All results below come from a machine-learned surrogate that estimates what the named method would give; none is a calculation or measurement. Some random noise has been added.

Here the work of adhesion (energy per area to part the interface into relaxed surfaces, leaving the impurity where the energy is lower) for Cu(111) deposited over B at 7.9 atoms per nm² on B-ended ReB2(0001) (rhenium diboride structure) (remark: not checked against measurements) is given by surrogate r2SCAN as about 2.2 J/m².
With exchange and correlation described by surrogate r2SCAN+rVV10, the relaxed work of separation (impurity left on the energetically preferred surface) for the NiAl(110)-on-C40-type VSi2(11-21) interface carrying Ti impurities at 9.5e14 cm⁻² (remark: this method has passed no lab check, and failed one on pairs that react) is about 3.61 J/m2.
The predicted film-substrate work of separation (including relaxation, with the impurity remaining on the surface where it is more stable) for the Bi(0001)/wurtzite-type ZnO(10-10) interface after the addition of N impurities at 1.4e15 cm⁻² (remark: not checked against measurements), using surrogate r2SCAN, is about 0.14 J/m2.
The relaxed separation work that surrogate r2SCAN+rVV10 assigns to NiAl(110) bonded to ReB2(11-20) (rhenium diboride structure) with 6.7 atoms of C per square nanometre in between (remark: this method has passed no lab check, and failed one on pairs that react) is 3.5 J/m2.
[surrogate r2SCAN] The work of separation (relaxed separated slabs minus the joined interface, per unit area, with the impurity on its preferred side) for an interface holding 6.5e14 O atoms per square centimetre between TiN(001) and TaN(001) (rock salt structure) (remark: not checked against measurements) is 0.9 J/m2.
With exchange and correlation described by surrogate r2SCAN, the film-substrate work of separation (including relaxation, with the impurity remaining on the surface where it is more stable) for the interface between Ni(001) and bixbyite-type In2O3(110) containing 1.4e14 atoms/cm² of O (remark: not checked against measurements) is 1.58 J/m2.
The short answer is that the surrogate r2SCAN+rVV10 relaxed separation work (lower of the values for leaving the impurity on the film or on the substrate) for the NiAl(110)/Y-ended aluminium diboride-type YB2(11-21) stack with a sheet density of 8.4e14 C atoms per cm² between the layers (remark: this method has passed no lab check, and failed one on pairs that react) is 1.34 J/m².
Evaluating the relaxed adhesion energy (work per area to split the interface, minimized over which surface keeps the impurity) for the In(101)/β-YF3-type YF3(010) interface after the addition of B impurities at 1.4e15 cm⁻² (remark: this method failed a lab check: a work of adhesion's change between two substrates) with surrogate r2SCAN+rVV10 gives 0.4 J/m².
According to surrogate r2SCAN+rVV10, the separation energy per unit area (after relaxation, impurity kept on the side that minimizes the energy) for the Bi(0001)/Mo2C(111) (ζ-Fe2N structure) boundary decorated with 8.8 atoms of F per square nanometre (remark: this method has passed no lab check, and failed one on pairs that react) equals 0.4 J/m².
If surrogate r2SCAN is used for Nb(110) on zircon-type HfSiO4(101) with 6.9e14 atoms/cm² of Si trapped beneath the film (remark: not checked against measurements), the resulting relaxed work of separation (cost per unit area of detaching the film, with the impurity on the more favourable face) is 0.65 J/m2.
The surrogate r2SCAN value of the work of adhesion (energy per area to part the interface into relaxed surfaces, leaving the impurity where the energy is lower) for Na(110) bonded to rock salt-type BaO(001) with Cl at a dose of 6.6e14 cm^-2 in between (remark: not checked against measurements) is about 0.8 J/m².
The short answer is that the surrogate r2SCAN+rVV10 relaxed work of separation (impurity left on the energetically preferred surface) for an overlayer of Pd(111) on MoC(10-10) (tungsten carbide structure) with a sheet density of 1.3e15 S atoms per cm² at the buried interface (remark: this method has passed no lab check, and failed one on pairs that react) is about 2.0 J/m².
Checked the surrogate r2SCAN work of adhesion (energy per area to part the interface into relaxed surfaces, leaving the impurity where the energy is lower) for In(101) on Co2Si-type Ni2Si(210) with H at 2.4 atoms per nm² between them (remark: not checked against measurements) and got 1.32 J/m2.
Question: For the Ni(111)/cubic perovskite-type KTaO3(110) interface after the addition of 1.0e15 atoms/cm² of Cl (remark: not checked against measurements), what is the impurity-modified work of separation in surrogate r2SCAN? Answer: about 0.1 J/m2.
Method: surrogate r2SCAN+rVV10; property: relaxed separation work (lower of the values for leaving the impurity on the film or on the substrate); structure: Cu3Au(111) in contact with IrO2(110) (rutile structure) across an interface containing 5.0e14 Mn atoms per square centimetre (remark: this method has passed no lab check, and failed one on pairs that react); value: 2.2 J/m².
